Estimated by a model fitted to DFT

{"formula": "CuZn(110) on NiSi2(111) (fluorite structure)", "xc": "ML-estimated r2SCAN+rVV10", "remark": "this method has passed no lab check, and failed one on pairs that react", "ideal work of separation [J m⁻²]": 2.46}
{"formula": "Pt(111) coating on WO₃(1̄01)", "xc": "ML-estimated r2SCAN+rVV10", "remark": "this method failed a lab check: a work of adhesion's change between two substrates", "ideal work of separation [J m⁻²]": 0.53}